Estimates, from a fitted model

For each compound: ML-estimated compression modulus [GPa]; ML-estimated Debye temperature [K]
LiErS2 53 313
Zr2.86V3.51O0.49 136 284
monoclinic H$_{2}$CuWO$_{5}$ (C2/c) 65 363
orthorhombic LiGdS$_{2}$ (Pnma) 51 296
tetragonal ZnBiTeO (P4/nmm) 58 182
Nb3S7Cl (Pnma) 39.4 267
monoclinic AuAsO$_{4}$ (C2/c) 24.1 201
Ba$_{2}$Bi$_{0.05}$Y$_{0.95}$Cu$_{3}$O$_{6.85}$ 110 395
SmTeO$_{3}$ 91 310
Cl$_{15}$GaW$_{2}$ 11.6 149
Cd$_{5}$Mg$_{2}$S$_{7}$ 59 240
TiNbP 178 499
NiZrInC 142 372
Ir$_{0.46}$Re$_{0.54}$ 372 446
EuSi$_{3}$Ru 102 337
K2Rb2Se3 17.7 165